Estimates for ideal, clean interfaces

Pm-3m RuAl(100) on P42/mnm MoO2(100) by ML-predicted r²SCAN+rVV10 -> interfacial work of separation 2.69 J/m2
trigonal SrMg<sub>2</sub>Bi<sub>2</sub> (10-11)/trigonal SrMg<sub>2</sub>Sb<sub>2</sub> (10-11) by ML-predicted r²SCAN+rVV10 -> interfacial work of separation 1.05 J/m2